Machine-learning estimates, not calculations

We ran ML-predicted r2SCAN+rVV10 on Pm-3m LuMg(100) on a Fd-3m La2Hf2O7(110) substrate (remark: this method failed a lab check: work of separation) and found that its work of separation is 1.55 J/m².
We ran ML-predicted r2SCAN+rVV10 on Fm-3m Cu(110) on a F-43m NiMnSb(111) substrate and found that its work of separation is 3.3 J/m².
We ran ML-predicted r2SCAN+rVV10 on P4_2/mnm RuO2(110) on a P-3m1 TiTe2(0001) substrate and found that its work of separation is 0.45 J/m².
We ran ML-predicted r2SCAN+rVV10 on Pnma SrCaSn(100) on a P2/c MgWO4(010) substrate and found that its work of separation is 0.88 J/m².